Approximate values from a learned model for known or invented materials (not calculations)

Y2AlSbO6 (P21/c)
functional: ML-r2SCAN+U and HSE06
static relative permittivity: 25.3

CaHgSiS4 (Ama2)
functional: ML-r2SCAN+rVV10
static relative permittivity: 14.9

Bi6Si10O29 (P-1)
functional: ML-DFT-r2SCAN
static relative permittivity: 10.5

BaGeTeO6 (P312)
functional: ML-r2SCAN, with HSE06's ε∞
static relative permittivity: 9.4